# Estimates from a network trained on simulations for known or invented materials (not simulated directly)

Crystal & Method & Remark & Predicted Tauc gap [eV] \\
\hline
melt-quenched amorphous AlTeSe (atomic ratio Al:Te:Se = 39:45:16) & ML-r²SCAN with HSE06's shift & a learned potential made the glass; this method failed a lab check & 1.71 \\
melt-quenched amorphous Si–W–Zr–O (24.1 at.% Si, 6 at.% W, 1.3 at.% Zr and 68.7 at.% O) & ML-r²SCAN with HSE06's shift & a learned potential made the glass; this method failed a lab check & 4.71 \\
melt-quenched amorphous Ge–Ba–Hf–O–N (26.1 at.% Ge, 9.2 at.% Ba, 3.1 at.% Hf, 49.9 at.% O and 11.7 at.% N) & ML-r²SCAN with HSE06's shift & a learned potential made the glass; this method failed a lab check & 3.91 \\
melt-quenched amorphous Si–Mg–O–N (29.4 at.% Si, 8.8 at.% Mg, 50 at.% O and 11.7 at.% N) & ML-r²SCAN with HSE06's shift & a learned potential made the glass; this method failed a lab check & 5.75 \\